Surrogate-model predictions

When a Fd3̄m ZrW₂(110)/I4̄2d copper aluminum diselenide (110) junction is calculated with ML-r²SCAN+rVV10 (remark: this method failed a lab check: work of separation), the work of separation is 2.93 J/m².
When an Ibam V₆Si₅(010)/P6₃/mmc lanthanum(0001) junction is calculated with ML-r²SCAN+rVV10, the work of separation is 2.87 J/m².
When P63/mmc Zr2N2S(0001) on P63mc AlN(0001)A is calculated with ML-r²SCAN+rVV10, the work of separation is 3.31 J/m².
We ran ML-r²SCAN+rVV10 on Fm-3m CoSi2(110) on Im-3m W(110) and found that its work of separation is 4.76 J/m².
When a R3̄m PdCoO₂(011̄5)/P4₂/mnm iridium oxide (110) junction is calculated with ML-r²SCAN+rVV10, the work of separation is 2.17 J/m².
We ran ML-r²SCAN+rVV10 on a P6/mmm YGa₂(0001)/Cmcm Y₃Ge₄(001) junction and found that its work of separation is 2.14 J/m².
We ran ML-r²SCAN+rVV10 on a Fm3̄m silver(110)/P3̄m1 tantalum hemicarbide (011̄1) junction and found that its work of separation is 2.31 J/m².
When a Pm3̄m LuPd(100)/P4₂/mnm zinc fluoride (101) junction is calculated with ML-r²SCAN+rVV10 (remark: this method failed a lab check: work of separation), the work of separation is 2.84 J/m².
When a Fm3̄m indium monotelluride (111)/Fm3̄m silver(111) junction is calculated with ML-r²SCAN+rVV10, the work of separation is 1.3 J/m².
We ran ML-r²SCAN+rVV10 on a Fm3̄m platinum(100)/Fd3̄m magnesium orthogermanate (110) junction (remark: this method failed a lab check: work of separation) and found that its work of separation is 1.9 J/m².
When a Fm3̄m iridium(100)/P6/mmm YCu₅(101̄0) junction is calculated with ML-r²SCAN+rVV10, the work of separation is 4.8 J/m².
We ran ML-r²SCAN+rVV10 on an I4₁md niobium arsenide (101)/Fm3̄m gold(110) junction and found that its work of separation is 2.51 J/m².
When Pm-3m YbPd(111) on P6/mmm LaCu2(0001) is calculated with ML-r²SCAN+rVV10, the work of separation is 2.81 J/m².
When a P2₁/c barium orthotitanate (101̄)/Fm3̄m calcium fluoride (110) junction is calculated with ML-r²SCAN+rVV10, the work of separation is 1.01 J/m².
When a Pnma Sr₃SiO(010)/C222₁ Y₃TaO₇(010) junction is calculated with ML-r²SCAN+rVV10, the work of separation is 1.3 J/m².
When a Pnnm platinum digermanide (010)/I4/mmm tin(IV) fluoride (001) junction is calculated with ML-r²SCAN+rVV10 (remark: this method failed a lab check: work of separation), the work of separation is 0.34 J/m².
When a P6₃/mmc technetium(101̄0)/P6/mmm aluminum diboride (0001) junction is calculated with ML-r²SCAN+rVV10, the work of separation is 4.47 J/m².
We ran ML-r²SCAN+rVV10 on an I4/mmm tungsten disilicide (001)/C2/m indium germanate (010) junction (remark: this method failed a lab check: work of separation) and found that its work of separation is 2.56 J/m².
We ran ML-r²SCAN+rVV10 on Ia-3 Ho2O3(110) on P63/mmc MoSe2(0001) and found that its work of separation is 0.44 J/m².
We ran ML-r²SCAN+rVV10 on a C2/m titanium monoxide (201)/P3̄m1 CaMg₂As₂(101̄1) junction (remark: this method failed a lab check: work of separation) and found that its work of separation is 1.45 J/m².
We ran ML-r²SCAN+rVV10 on an I4₁/amd dimolybdenum nitride (101)/I4/mcm copper dialuminide (101) junction and found that its work of separation is 4.62 J/m².
We ran ML-r²SCAN+rVV10 on a Fm3̄m niobium nitride (100)/Pna2₁ bismuth indate (110) junction (remark: this method failed a lab check: work of separation) and found that its work of separation is 1.45 J/m².
When a Fd3̄m iron(II,III) oxide (100)/Fm3̄m Co₂FeAl(100) junction is calculated with ML-r²SCAN+rVV10, the work of separation is 3.22 J/m².
We ran ML-r²SCAN+rVV10 on Fm-3m NdSe(100) on I4/mmm Ca4As2O(101) (remark: this method failed a lab check: work of separation) and found that its work of separation is 0.92 J/m².